- S11Sc4Th2 (P-6m2, no. 187): ML-r2SCAN+rVV10 (remark: without LO-TO splitting) top zone-centre optical mode 412 1/cm
- Se2TbTl (R-3m, no. 166): ML-r2SCAN+rVV10 (remark: without LO-TO splitting) top zone-centre optical mode 170 1/cm
- La3Ni2Rh4Sn6 (R-3m, no. 166): ML-r2SCAN (remark: without LO-TO splitting) top zone-centre optical mode 219 1/cm
- CaLa2Si6Zn (R-3, no. 148): ML-r2SCAN+U (remark: without LO-TO splitting) top zone-centre optical mode 406 1/cm
- Ca7ClHoO12Pd (P3, no. 143): ML-r2SCAN (remark: without LO-TO splitting) top zone-centre optical mode 668 1/cm
- Ag3Mg4S26Se2Ti12 (I4/mmm, no. 139): ML-r2SCAN (remark: without LO-TO splitting) top zone-centre optical mode 408 1/cm
- ZnCaSe2 (I-42d): ML-r2SCAN+rVV10 (remark: without LO-TO splitting) top zone-centre optical mode 241 1/cm
- Ba3O9Si2Sn (P21/c, no. 14): ML-r2SCAN (remark: without LO-TO splitting) top zone-centre optical mode 1018 1/cm
- Cd2SeTe (P3m1, no. 156): ML-r2SCAN+rVV10 (remark: without LO-TO splitting) top zone-centre optical mode 177 1/cm
- Ta2Mn3S8 (Pbam): ML-r2SCAN (remark: without LO-TO splitting) top zone-centre optical mode 392 1/cm
- F18InNa3Sc2 (Pnma, no. 62): ML-r2SCAN (remark: without LO-TO splitting) top zone-centre optical mode 671 1/cm
- B2O7Si2 (Fd-3m, no. 227): ML-r2SCAN+U (remark: without LO-TO splitting) top zone-centre optical mode 1173 1/cm
- Ba3NaNbO6 (R-3c, no. 167): ML-r2SCAN (remark: without LO-TO splitting) top zone-centre optical mode 664 1/cm
- AsInSeZn (I212121, no. 24): ML-r2SCAN+rVV10 (remark: without LO-TO splitting) top zone-centre optical mode 235 1/cm
- AuYMnFeO6 (P21): ML-r2SCAN+U (remark: without LO-TO splitting) top zone-centre optical mode 680 1/cm
- CeO12V4 (I41/acd, no. 142): ML-PBE0 (remark: without LO-TO splitting) top zone-centre optical mode 1064 1/cm
- Ir3MgNb2Sb3 (Cc, no. 9): ML-r2SCAN (remark: without LO-TO splitting) top zone-centre optical mode 279 1/cm
- CNiTi2 (P63/mmc, no. 194): ML-r2SCAN (remark: without LO-TO splitting) top zone-centre optical mode 648 1/cm
- Ba25Ge7O36P2 (P63/m, no. 176): ML-r2SCAN0 (remark: without LO-TO splitting) top zone-centre optical mode 798 1/cm
- AuCuIrO4 (Imma, no. 74): ML-r2SCAN+U (remark: without LO-TO splitting) top zone-centre optical mode 629 1/cm
- O13Si2W3 (R-3, no. 148): ML-r2SCAN (remark: without LO-TO splitting) top zone-centre optical mode 1147 1/cm
- MgTi2O2(PO4)2 (P21/c): ML-r2SCAN (remark: without LO-TO splitting) top zone-centre optical mode 1162 1/cm
- Te2H4O2 (Pna21): ML-r2SCAN+rVV10 (remark: without LO-TO splitting) top zone-centre optical mode 3342 1/cm
- CaF8Na2Th (I-4m2, no. 119): ML-r2SCAN (remark: without LO-TO splitting) top zone-centre optical mode 463 1/cm
- Dy7LaMo12O48 (C2/c, no. 15): ML-r2SCAN (remark: without LO-TO splitting) top zone-centre optical mode 973 1/cm
- InLiMg2Se4 (Cm, no. 8): ML-r2SCAN+rVV10 (remark: without LO-TO splitting) top zone-centre optical mode 368 1/cm
- Nb3Ni2O12P (Pna21, no. 33): ML-r2SCAN (remark: without LO-TO splitting) top zone-centre optical mode 1053 1/cm
- MnBe2ZnSe2S2 (C2): ML-r2SCAN (remark: without LO-TO splitting) top zone-centre optical mode 519 1/cm
- Pb3Rh4 (I-43d, no. 220): ML-r2SCAN (remark: without LO-TO splitting) top zone-centre optical mode 195 1/cm
- Eu4O3Sb2Te2 (I4/mmm, no. 139): ML-r2SCAN+rVV10 (remark: without LO-TO splitting) top zone-centre optical mode 427 1/cm
- Al2Ir14Mo21Ti3 (Im-3m, no. 229): ML-r2SCAN (remark: without LO-TO splitting) top zone-centre optical mode 309 1/cm
- NO9Ru3Zr4 (P-42m, no. 111): ML-r2SCAN (remark: without LO-TO splitting) top zone-centre optical mode 710 1/cm